Cs1 K2 O8 P2 Sc1 (space group P-3m1) was studied in ML-HSE06, where its predicted band gap equals 6.2 eV.

CaBe2Ge2-type NdNi2As2 was studied in ML-HSE06 (remark: 4f levels left out), where its predicted band gap equals 0.0 eV.